Cu$_3$Al$_2$Ga$_2$ in R$\bar{3}$m, rhombohedral by ML-DFT-r2SCAN -> plasmonic quality −ε1/ε2 at 633 nm 0.12
Y$_2$Zn$_5$Si in Cmcm, orthorhombic by ML-DFT-r2SCAN -> plasmonic quality −ε1/ε2 at 633 nm 0.09
Y$_2$Cu$_6$Ga$_3$ in R$\bar{3}$c, rhombohedral by ML-DFT-r2SCAN -> plasmonic quality −ε1/ε2 at 633 nm 0.58
Zr$_2$Si$_3$ in Cmcm, orthorhombic by ML-DFT-r2SCAN -> plasmonic quality −ε1/ε2 at 633 nm 0.00
Nb$_{12}$V$_4$Cr$_2$CN$_{19}$ in Cmcm, orthorhombic by ML-DFT-r2SCAN -> plasmonic quality −ε1/ε2 at 633 nm 0.05
Ba$_5$Pt$_2$Au in Cmc2$_1$, orthorhombic by ML-DFT-r2SCAN -> plasmonic quality −ε1/ε2 at 633 nm 0.52
ScZrInGa in F$\bar{4}$3m, cubic by ML-DFT-r2SCAN -> plasmonic quality −ε1/ε2 at 633 nm 0.02
BaPd$_2$Sn$_2$ in C2/m, monoclinic by ML-DFT-r2SCAN -> plasmonic quality −ε1/ε2 at 633 nm 0.42
Sc$_2$CuIn$_8$ in P4/mmm, tetragonal by ML-DFT-r2SCAN -> plasmonic quality −ε1/ε2 at 633 nm 0.44
LaPdAl$_3$ in I4mm, tetragonal by ML-DFT-r2SCAN -> plasmonic quality −ε1/ε2 at 633 nm 0.23
PuTa$_6$Ga$_2$ in P4/mmm, tetragonal by ML-DFT-r2SCAN -> plasmonic quality −ε1/ε2 at 633 nm 0.10
Sc4AgZn3 in P4/mmm by ML-DFT-r2SCAN -> plasmonic quality −ε1/ε2 at 633 nm 0.08
Nb$_6$VW$_2$ in C2/m, monoclinic by ML-DFT-r2SCAN -> plasmonic quality −ε1/ε2 at 633 nm 0.12
Li$_6$Mg$_2$Ga$_4$Sb$_3$PdRh$_2$ in I4mm, tetragonal by ML-DFT-r2SCAN -> plasmonic quality −ε1/ε2 at 633 nm 0.22
Si$_3$Po$_9$O$_8$ in C2/m, monoclinic by ML-DFT-r2SCAN -> plasmonic quality −ε1/ε2 at 633 nm 0.35
HfMgInBi in Pmmm, orthorhombic by ML-DFT-r2SCAN -> plasmonic quality −ε1/ε2 at 633 nm 0.13
CdGe2Bi2 in P4/mbm by ML-r2SCAN+rVV10 -> plasmonic quality −ε1/ε2 at 633 nm 0.26
MgPd$_7$Ga$_2$ in C2/m, monoclinic by ML-DFT-r2SCAN -> plasmonic quality −ε1/ε2 at 633 nm 0.39
CaRh$_3$V$_2$ in P6/mmm, hexagonal by ML-DFT-r2SCAN -> plasmonic quality −ε1/ε2 at 633 nm 0.12
Ti$_2$Co$_3$Ga$_6$ in Cmmm, orthorhombic by ML-DFT-r2SCAN -> plasmonic quality −ε1/ε2 at 633 nm 0.04
LaNi$_4$ in I4/mmm, tetragonal by ML-DFT-r2SCAN -> plasmonic quality −ε1/ε2 at 633 nm 0.20
V$_2$Ni in P$\bar{3}$1m, trigonal by ML-DFT-r2SCAN -> plasmonic quality −ε1/ε2 at 633 nm 0.13
LaNiAgGa2 in P4/nmm by ML-DFT-r2SCAN -> plasmonic quality −ε1/ε2 at 633 nm 0.43
Nd2Zr5Ti6Mn9Ir2 in P4/mmm by ML-DFT-r2SCAN -> plasmonic quality −ε1/ε2 at 633 nm 0.06
Ta$_4$Be$_2$Fe$_3$Cu$_3$ in R$\bar{3}$m, rhombohedral by ML-DFT-r2SCAN -> plasmonic quality −ε1/ε2 at 633 nm 0.10
Li$_{12}$Zr$_{26}$N$_{39}$ in P$\bar{3}$, trigonal by ML-DFT-r2SCAN -> plasmonic quality −ε1/ε2 at 633 nm 0.00
SrIrZn in Imma, orthorhombic by ML-DFT-r2SCAN -> plasmonic quality −ε1/ε2 at 633 nm 0.29
SnSbIr$_2$Pd$_6$ in I$\bar{4}$, tetragonal by ML-DFT-r2SCAN -> plasmonic quality −ε1/ε2 at 633 nm 0.24
Ca$_4$AlSn$_3$ in Pmm2, orthorhombic by ML-DFT-r2SCAN -> plasmonic quality −ε1/ε2 at 633 nm 0.00
ScLa$_2$Au$_4$Zn in R$\bar{3}$m, rhombohedral by ML-DFT-r2SCAN -> plasmonic quality −ε1/ε2 at 633 nm 0.55
La4CuAu6S in P4/mmm by ML-DFT-r2SCAN -> plasmonic quality −ε1/ε2 at 633 nm 0.36
MgCu2Ga in Fm-3m by ML-DFT-r2SCAN -> plasmonic quality −ε1/ε2 at 633 nm 0.00